Within ML-r²SCAN with HSE06 band edges, a missing oxygen atom in Zr3O3N2 [C2] (remark: further charges may be stable) is found to have a (0/-) thermodynamic transition level above the valence band edge of 3.42 eV. cesium lithium magnesium hydride (CsLiMgH4) [P21/m] was studied in ML-r²SCAN, where its predicted bandgap energy equals 4.03 eV. Within ML-r²SCAN with HSE06 band edges, Ru2B3 on InP(001) (remark: this method failed a lab check) is found to have an n-type barrier height of 0.34 eV. Within ML-r²SCAN+rVV10, monolayer WSe2 in contact with PtTe is found to have a work per unit area to rigidly separate the interface of 0.33 J/m².